| Crystal | Functional | Remark | Schottky barrier height for electrons [eV] |
|---|---|---|---|
| Ag(110)/1L-Bi2Se3 junction | ML-r2SCAN+rVV10 with HSE06 band edges | this method failed a lab check | -0.89 |
| CoSi2(110)/1L-phosphorene junction | ML-r2SCAN+rVV10 with HSE06 band edges | this method failed a lab check | 0.58 |
| monolayer α-In2Se3 (octahedral In down) on Cd(10-10) | ML-r2SCAN+rVV10 with HSE06 band edges | this method failed a lab check | -0.53 |
| Td-WTe2/1L-α-In2Se3 (tetrahedral In down) junction | ML-r2SCAN+rVV10 with HSE06 band edges | this method failed a lab check | 0.74 |
| HfTe2/1L-SnSe junction | ML-r2SCAN+rVV10 with HSE06 band edges | this method failed a lab check | 1.44 |
| monolayer MoSe2 on ZrTe2 | ML-r2SCAN+rVV10 with HSE06 band edges | this method failed a lab check | 1.16 |
| Ir(110)/1L-PtS2 junction | ML-r2SCAN+rVV10 with HSE06 band edges | this method failed a lab check | 1.27 |
| monolayer WSi2N4 on NbSe2 | ML-r2SCAN+rVV10 with HSE06 band edges | this method failed a lab check | 2.36 |
| TaC(100)/1L-SnSe2 junction | ML-r2SCAN+rVV10 with HSE06 band edges | this method failed a lab check | 0.02 |
| AuIn2(111)/1L-SnSe junction | ML-r2SCAN+rVV10 with HSE06 band edges | this method failed a lab check | 0.65 |
| Co(0001)/1L-SnSe junction | ML-r2SCAN+rVV10 with HSE06 band edges | this method failed a lab check | 0.72 |
| monolayer PdSe2 on CoSi2(111) | ML-r2SCAN+rVV10 with HSE06 band edges | this method failed a lab check | 1.02 |
| NbS2/1L-MoTe2 junction | ML-r2SCAN+rVV10 with HSE06 band edges | this method failed a lab check | 1.41 |
| monolayer SnSe2 on Td-MoTe2 | ML-r2SCAN+rVV10 with HSE06 band edges | this method failed a lab check | 0.21 |
| PdBi2/1L-BiOI junction | ML-r2SCAN+rVV10 with HSE06 band edges | this method failed a lab check | -0.48 |
| Pt(100)/1L-SnSe junction | ML-r2SCAN+rVV10 with HSE06 band edges | this method failed a lab check | 0.67 |
| monolayer α-In2Se3 (tetrahedral In down) on Mg(0001) | ML-r2SCAN+rVV10 with HSE06 band edges | this method failed a lab check | 0.07 |
| monolayer α-In2Se3 (octahedral In down) on Os(0001) | ML-r2SCAN+rVV10 with HSE06 band edges | this method failed a lab check | -0.21 |
| monolayer SnS2 on Au(111) | ML-r2SCAN+rVV10 with HSE06 band edges | this method failed a lab check | 0.17 |
| Rh(111)/1L-ZrNCl junction | ML-r2SCAN+rVV10 with HSE06 band edges | this method failed a lab check | 0.25 |
| Tl(0001)/1L-InSe junction | ML-r2SCAN+rVV10 with HSE06 band edges | this method failed a lab check | 0.04 |
| TaS2/1L-SnS junction | ML-r2SCAN+rVV10 with HSE06 band edges | this method failed a lab check | 1.91 |
| Cr(100)/1L-ZrS2 junction | ML-r2SCAN+rVV10 with HSE06 band edges | this method failed a lab check | 0.74 |
| monolayer SnO on MoSi2(110) | ML-r2SCAN+rVV10 with HSE06 band edges | this method failed a lab check | 1.62 |